Estimates for ideal, clean interfaces

| formula | theory | remark | work of separation [J/m^2] |
|---|---|---|---|
| Fm-3m Ag (111)/R-3m Al4C3 (0001) junction | ML-predicted r²SCAN+rVV10 | this method failed a lab check: work of separation | 1.07 |
| Fm-3m Pd (111)/P6_3mc CdS (11-20) junction | ML-predicted r²SCAN+rVV10 | this method failed a lab check: work of separation | 1.6 |